Machine-learning estimates for real and hypothetical materials (not simulated directly):

Calculations on Cu2ZnSiSe2S2 (space group Fmm2) with ML-r2SCAN meta-GGA yield a hole mass of 0.8 m_e.
Calculations on amorphous Al46In20Sn17Ga17 oxide with ML-r2SCAN+rVV10 (remark: a learned potential made the glass) yield a Young's modulus of 133 GPa.
With ML-HSE06 hybrid DFT, we obtain for tetragonal CuHgPCl (space group I4/mmm, #139) a predicted band gap of 0.1 eV.
Calculations on NaCl-type LiI (110) on a cubic BaSnO3 (110) substrate with ML-r2SCAN+rVV10 (remark: this method failed a lab check) yield a work of separation of 1.1 J/m².
Calculations on amorphous Al43Sc37Ti15S5 oxide with ML-r2SCAN meta-GGA (remark: a learned potential made the glass) yield a predicted gap with tail states of 3.3 eV.
Calculations on the interface of CaTiO3 with AgTaO3 on a (001) Ca0.5Pb0.5HfO3 substrate with an ML model of a dielectric-dependent hybrid+SOC (remark: this method failed a lab check) yield an electron barrier from the first layer into the second of 0.1 eV.
With an ML model of a learned potential, we obtain for amorphous Ti–Si–Al–Sc–O–N (18.2 at.% Ti, 12.8 at.% Si, 6.2 at.% Al, 1.5 at.% Sc, 36.8 at.% O and 24.5 at.% N) a density of 3.6 g/cm³.
Calculations on the interface of KSbO3 with CaHfO3 on a (001) NaNbO3 substrate with an ML model of a dielectric-dependent hybrid+SOC (remark: this method failed a lab check) yield a hole barrier from the first layer into the second of -0.3 eV.